Surrogate-model predictions

Calculations on F-43m ScPtSb(110) on I-42d CuAlSe2(110) with ML-r2SCAN+rVV10 yield a work of separation of 1 J/m2.
Calculations on Pna21 BeSiN2(010) on Pmn21 AgCd2GaS4(100) with ML-r2SCAN+rVV10 yield a work of separation of 1.2 J/m2.
With ML-r2SCAN+rVV10, we obtain for a film of palladium(111) on Zr9S2(001) a work of separation of 4.9 J/m2.
With ML-r2SCAN+rVV10, we obtain for a film of CaPtO3(110) on magnesium scandium sulfide (110) a work of separation of 2.3 J/m2.
Calculations on strontium(111) bonded to Nb-terminated Nb2AlC(0001) with ML-r2SCAN+rVV10 (remark: this method has passed no lab check, and failed one on pairs that react) yield a work of separation of 2.1 J/m2.
With ML-r2SCAN+rVV10, we obtain for a film of Cu2SnTe3(010) on Cu2CdSiTe4(103) (remark: this method failed a lab check: work of separation) a work of separation of 0.4 J/m2.
With ML-r2SCAN+rVV10, we obtain for a film of nickel disilicide (111) on silver indium oxide (01-12) (remark: this method failed a lab check: work of separation) a work of separation of 1.6 J/m2.
Calculations on a film of rubidium chloride (100) on sodium iodide (100) with ML-r2SCAN+rVV10 yield a work of separation of 0.3 J/m2.
With ML-r2SCAN+rVV10, we obtain for Fm-3m Li2Se(111) on F-43m ZnS(110) a work of separation of 0.5 J/m2.
Calculations on a film of BaAg5(11-21) on aluminum(111) with ML-r2SCAN+rVV10 yield a work of separation of 1.8 J/m2.
Calculations on Pmmn Cu3Al(001) on P63/mmc Co(0001) with ML-r2SCAN+rVV10 yield a work of separation of 3.8 J/m2.
With ML-r2SCAN+rVV10, we obtain for a film of chromium dioxide (100) on orthorhombic bismuth vanadate (010) (remark: this method failed a lab check: work of separation) a work of separation of 1 J/m2.
With ML-r2SCAN+rVV10, we obtain for Fm-3m Th(111) on P4/mbm Nb3Si2(110) a work of separation of 3.8 J/m2.
Calculations on a film of zirconium dihydride (112) on gold(100) with ML-r2SCAN+rVV10 yield a work of separation of 2.5 J/m2.
With ML-r2SCAN+rVV10, we obtain for a film of nickel disilicide (110) on iridium(110) a work of separation of 5 J/m2.
Calculations on a film of ZrRu(100) on strontium yttrium oxide (001) with ML-r2SCAN+rVV10 (remark: this method failed a lab check: work of separation) yield a work of separation of 2.1 J/m2.